These calculated values have been blurred a little, so none is exact

At the approximate HSE06 level, N on O's site next to Y on Hf's site in HfO2 in Pca21 (remark: N_O–Y_Hf(+4) has rearranged away from the named sites; N_O–Y_Hf(+4) may not be converged) shows a transition level above valence band (+4/+2) of 1.69 eV.